Learned estimates of DFT results for known or invented materials.

Crystal  Symmetry  Functional  Result
NiCoGaO4  #91  ML-r²SCAN and HSE06  ion-clamped dielectric constant 4.7
CsHgBr3  #178  ML-r²SCAN+rVV10 and HSE06  ion-clamped dielectric constant 3.6
Ba2Ti7O16  R-3  ML-HSE  ion-clamped dielectric constant 5.6
MgP2O6  #162  ML-HSE  ion-clamped dielectric constant 3.0
K3Na3MnCl8  #26  ML-r²SCAN+U and HSE06  ion-clamped dielectric constant 2.4
Sr4Ta2O9  I-42m  ML-r²SCAN  electronic contribution to the dielectric constant from r2SCAN 3.6
NaOH  Cmc21  ML-r²SCAN  ion-clamped dielectric constant 2.3
Na2Mg2Al(PO4)3  #45  ML-r²SCAN  ion-clamped dielectric constant 2.6
HfNBr  #129  ML-HSE  ion-clamped dielectric constant 5.0
Sr2ZrSnTi2O10  P-1  ML-HSE  ion-clamped dielectric constant 4.0
LaAlS3  #173  ML-r²SCAN and r²SCAN+rVV10  ion-clamped dielectric constant 5.5
Rb4LaCo2Cl11  P-42m  ML-HSE  ion-clamped dielectric constant 2.7
AlIn7Fe7NiO24  #146  ML-r²SCAN+U and HSE06  ion-clamped dielectric constant 5.1
Zn5S4O  P3m1  ML-r²SCAN and r²SCAN+rVV10  ion-clamped dielectric constant 5.3
SiTe2  #146  ML-r²SCAN  electronic contribution to the dielectric constant from r2SCAN 7.2
Cs6Rb2HfSnO8  P1  ML-r²SCAN  ion-clamped dielectric constant 3.0